Learned estimates of DFT results for possibly hypothetical materials

We ran ML-r2SCAN meta-GGA on Zr₃PbAl₃Ge₂ (P-62m, #189) and found that its formation energy is -0.5 eV per atom.
When monolayer Bi2Se3 on Pb(111) is calculated with ML-r2SCAN+rVV10 with HSE06 band edges (remark: this method failed a lab check), the electron barrier is -0.8 eV.
When Lu5Rh3 (P-3m1) is calculated with ML-r2SCAN meta-GGA, the bulk modulus is 90 GPa.
When glassy Y₂₄.₉Lu₉.₂Nb₄.₂O₆₁.₇ is calculated with ML-r2SCAN with HSE06's shift (remark: a learned potential made the glass; this method failed a lab check), the predicted Tauc gap is 4.6 eV.
We ran ML-DFT (PBEsol) on LaNi₃Au₂ (P6/mmm, #191) and found that its bulk modulus is 145 GPa.
We ran ML-HSE06 + spin-orbit coupling on GaAs₁₋ₓSbₓ (x = 0.5625)/InAs₀.₃₇₅P₀.₁₈₇₅Sb₀.₄₃₇₅, strained to InP (001) (remark: this method failed a lab check) and found that its electron barrier from the first layer into the second is -0.3 eV.
When amorphous Te65Co21Ti10Mg4 oxide is calculated with ML-r2SCAN+rVV10 (remark: a learned potential made the glass), the density is 5.3 g/cm³.
When Y₃Sc₂Ga₁₀N₁₅ (Pbcm, #57) is calculated with ML-r2SCAN meta-GGA, the electron effective mass is 0.3 electron masses.
When NZP-type BaTi₄(PO₄)₆ is calculated with ML-r2SCAN meta-GGA, the formation energy is -2.9 eV per atom.
We ran ML-r2SCAN meta-GGA on the (10-11) surface of Ba2Sr2Ga2TiTeO12 (R-3m) and found that its surface energy is 1.1 J/m².
We ran ML-HSE06 hybrid DFT on Mn2Sn3W6N13 (Pm) and found that its predicted band gap is 0.0 eV.
When a Nb₈V₃SiO₁₆(100) slab (C2/c, #15) is calculated with ML-r2SCAN meta-GGA, the ionization energy is 3.8 eV.
We ran ML-BEEF-vdW, on RPBE's structures on a PbZr₂O₂(103) slab (I4/mmm, #139) and found that its adsorption energy of H by BEEF-vdW is -0.3 eV.
We ran ML-r2SCAN+rVV10 with HSE06 band edges on the ML BiOBr/Bi(01-12) interface (remark: this method failed a lab check) and found that its electron barrier is -0.3 eV.
We ran ML-r2SCANh on KCa₂TcN₄ (Pmn2₁, #31) and found that its predicted band gap is 3.2 eV.
We ran ML-HSE06 hybrid DFT on YAlInBiO₆ (Cc, #9) and found that its predicted band gap is 4.2 eV.